# Values estimated by a neural network for materials that may not exist

With ML-r2SCAN, we obtain for triclinic Ta7Zr9Ca16O41N7 in P1 a high-frequency dielectric constant ε∞ (r2SCAN) of 4.71.
Calculations on amorphous B42Ge33Zr25 oxide with ML-r2SCAN+rVV10 (remark: a learned potential made the glass) yield a Young's modulus of 61 GPa.
With ML-r2SCAN, we obtain for the (001) surface of ScHf2Ga3 in Imm2 an energy of adsorption of H2O (r²SCAN meta-GGA) of -0.92 eV.
With ML-r2SCAN+rVV10 with HSE06 band edges, we obtain for Ir(111) in contact with La-terminated X1 oxyorthosilicate-type La2SiO5(010) an n-SBH of 3.09 eV.
Calculations on tetragonal Ag3F2 in I4/mmm with ML-r2SCAN yield a shear modulus G of 16.8 GPa.
Calculations on Ba2MgBiAs in Cmc21 with ML-r2SCAN+rVV10 yield a predicted Eg of 0.95 eV.
With ML-r2SCAN, we obtain for glassy Mg17.7Al15.2Si4.5Ta3.7O58.8 (remark: a learned potential made the glass) a predicted Eg including tail states of 4.06 eV.
With ML-HSE06, we obtain for Mg_Ga in rhombohedral Ga4CdAs4Se in R3m (remark: further charges may be stable) an acceptor ionization energy (0/-1) of 0.03 eV.